ML-r²SCAN+U predicts that ScTaV2O6 in R3 has a splitting between the top valence band and the next same-spin band of 0.005 eV.

ML-r²SCAN+U+rVV10 predicts that Al2CrBr8 in P31m has a splitting between the top valence band and the next same-spin band of 0.780 eV.